{"compound": "tetragonal AtNTh", "space_group": "P4/nmm", "method": "ML-r2SCAN shifted to the HSE06 gap+SOC", "limiting efficiency of a 0.5-micrometre-thick solar cell based on the direct absorption spectrum [%]": 4.9}
{"compound": "rutile-type O2Os", "system": "Vac_O^{0} center, O-rich", "method": "ML-r2SCAN+U", "unrelaxed defect formation energy [eV]": 4.62}
{"compound": "orthorhombic Sn5Y3", "space_group": "Cmmm", "method": "ML-r2SCAN", "stiffness matrix element C12 [GPa]": 46}
{"compound": "triclinic C8H24La2O20P4", "space_group": "P-1", "method": "ML-r2SCAN+rVV10", "predicted minimum vertical gap between the valence and conduction bands [eV]": 4.50}
{"compound": "monoclinic As3LiSi2Ti", "space_group": "C2/m", "method": "ML-r2SCAN+rVV10", "cohesive energy (E_coh) [eV atom⁻¹]": 4.04}
{"compound": "tetragonal Au2MgSrZn", "space_group": "I-4m2", "method": "ML-r2SCAN", "spectral width of the hyperbolic regime [eV]": 0.000}
{"compound": "orthorhombic CoFeSr", "space_group": "Imma", "method": "ML-r2SCAN", "vm [km/s]": 2.37}
{"compound": "rhombohedral Cr4Ga3GeRh8", "space_group": "R-3m", "method": "ML-r2SCAN", "resistivity–mean free path product (ρλ) [×10⁻¹⁶ Ω m²]": 24.9}
{"compound": "amorphous TeAlLaOx (Te:Al:La = 58:34:8)", "method": "ML-r2SCAN+rVV10", "remark": "a learned potential made the glass", "average bond length d_avg [Å]": 1.970}
{"compound": "monoclinic CrHg2O7Sn", "space_group": "Cm", "method": "ML-r2SCAN+U and HSE06", "largest longitudinal piezoelectric stress constant [C/m2]": 0.74}
{"compound": "orthorhombic Rh4WY3", "space_group": "Pmma", "method": "ML-r2SCAN", "intensity reflection coefficient at 633 nm [%]": 53.8}
{"compound": "tetragonal Cl6CuNiSr", "space_group": "P4_2nm", "method": "ML-r2SCAN", "predicted ∂Eg/∂(ln V) [eV]": 1.14}